Surrogate-model predictions for real and hypothetical materials (not calculations).

tetragonal CsF5NaNbO in P4/nmm / ML-r²SCAN / density 3.69 g/cm^3
tetragonal B2Fe3Ir3Sb in P4_2/mcm / ML-GGA-PBEsol / density 13.4 g/cm^3